Estimates, from a fitted model

For each compound: ML-estimated melting point [K]; ML-estimated total thermal conductivity [W m⁻¹ K⁻¹]
Zn12Cu12Sn10Pd3 is 879 57
Li2MgSi5O12 (Ia-3d) is 1407 2.9
Yb2Te3 is 1602 1.2
cubic K3LaF6 (Fm-3m, cubic) is 1261 1.9
ClBr is 219 1.2
Ga2Sn is 399 42
IrO is 1739 48
Cu0.97Fe0.03O is 1340 5.8
Na2HgGeTe4 is 841 0.52
Ga2Cu2HgS5 is 1270 1.6
Cs3MnCl5 is 814 0.75
Ti4GeN4 is 2171 14
monoclinic AsPt3 (C2/m, monoclinic) is 1308 3.2
Br3SV is 522 0.9
Ca2Si5N8 is 1965 11
Ag0.12Te0.88 is 664 5.9
AsCl5 is 248 1.3
KPdBr3 is 679 0.9
monoclinic Li2ZrSe3 (C2/m, monoclinic) is 1335 1.5
Mo3I8 is 746 1.3
Se2O5F2 is 306 2.1
CuBi(GeSe3)2 is 884 0.9
Cs4Mn5Si9 is 1080 3.3
SrAs2 is 1307 1.2
La3In5Co is 1308 3.9
NbPbSe2 is 1393 6.3
TiN3 is 1179 11
TaPt is 2592 38
LiLu5 is 1300 16
La2Pd3 is 1333 11
VBr3O is 392 0.9
ZrRu4As2 is 1873 7.6